{"formula": "CaGa2SiN4", "sg": "I-42m", "xc": "ML-r²SCAN", "polaronic binding energy of a conduction electron [meV]": 61}